Compound & Functional & Remark & Work of separation (WoS) [J m⁻²] \\
\hline
Pm-3m LaB6(111) on P21212 As2SO6(001) & ML-r²SCAN+rVV10 & this method failed a lab check & 0.4 \\